Ta4MoCN4 in C2, (100) surface | ML-RPBE | ΔE_COOH* (RPBE) -1.61 eV
PtSeSr2 in P21/m, (101) facet | ML-RPBE | H adsorption energy (RPBE) -0.23 eV